Predictions of a model fitted to DFT for known or invented materials (not calculations).

Np2CrSi3 [P63/mmc] was studied in ML-DFT (r2SCAN), where its formation energy per atom equals -0.50 eV atom⁻¹.